{"compound": "BeZnSi2Sb4", "space_group": "I-4", "system": "(110) slab, from the bulk band edges", "method": "ML-HSE", "conduction band minimum below the vacuum level [eV]": 3.87}
{"compound": "LaSr4In2", "space_group": "I4/mmm", "method": "ML-r²SCAN", "CIELAB lightness L*": 77.4}
{"compound": "Co5Gd9Pt6", "space_group": "Cm", "method": "ML-r²SCAN", "largest atomic magnetic moment [μ_B]": 7.3}
{"compound": "Ca2ZnSb2", "space_group": "Cmc2_1", "method": "ML-r2SCAN+rVV10 and r2SCAN", "binding energy E_pol of a hole polaron [meV]": 12.7}
{"compound": "Rb3AlO3", "space_group": "C2/m", "method": "ML-HSE", "birefringence δ": 0.033}
{"compound": "BaAgVO4", "space_group": "Pnma", "system": "at a temperature of 300 K", "method": "ML-r²SCAN", "heat-carrier mean free path (median) [nm]": 5.0}
{"compound": "cubic SnF3 (100) covered by monoclinic Lu2SiO5 (20-1)", "method": "ML-r2SCAN+rVV10 with HSE06 band edges", "conduction band discontinuity ΔEc (positive if higher in Lu2SiO5) [eV]": 2.29}
{"compound": "Ca7BeMo8O32", "space_group": "P1", "system": "at 300 K", "method": "ML-r²SCAN", "LTC along the c-axis [W m-1 K-1]": 1.62}
{"compound": "Ag2Ca3(CO3)3F2", "space_group": "P6_3/mmc", "method": "ML-r2SCAN+rVV10", "hole effective mass along [001] [m_e]": 14.6}
{"compound": "LaAgSeS", "space_group": "Pnma", "method": "ML-r²SCAN", "energy distance from the lowest conduction band to the next [eV]": 0.01}
{"compound": "KLiS", "space_group": "Pnma", "method": "ML-optB86b-vdW", "crystal density [g/cc]": 1.99}
{"compound": "ThC", "space_group": "Fm-3m", "method": "ML-r²SCAN", "CIELAB lightness L*": 67.4}
{"compound": "HfPd2Ir2", "space_group": "Fdd2", "method": "ML-r²SCAN", "T_Debye [K]": 317}
{"compound": "BaZnPF", "space_group": "P3m1", "method": "ML-r²SCAN", "stiffness matrix element C12 [GPa]": 42}
{"compound": "HoTm6S8", "space_group": "Fm-3m", "method": "ML-r²SCAN", "dip reflectance [%]": 2.6}
{"compound": "Sr3Cu3(SbO4)4", "space_group": "C2/c", "method": "ML-HSE", "sub-bandgap reflectance": 0.097}